Properties predicted by machine learning for real and hypothetical materials

1. amorphous La44Sb37Al19 oxide: ML-r²SCAN+rVV10 (remark: a learned potential made the glass) density ρ 5.59 g/cm³
2. melt-quenched amorphous (BaO)0.67(HfO2)0.33: ML-r²SCAN+rVV10 (remark: a learned potential made the glass) density ρ 6.42 g/cm³
3. amorphous Zn75La18Ga7 oxide: ML-r²SCAN+rVV10 (remark: a learned potential made the glass) density ρ 5.73 g/cm³
4. melt-quenched amorphous (La2O3)0.569(Al2O3)0.266(TiO2)0.165: ML-r²SCAN+rVV10 (remark: a learned potential made the glass) density ρ 5.38 g/cm³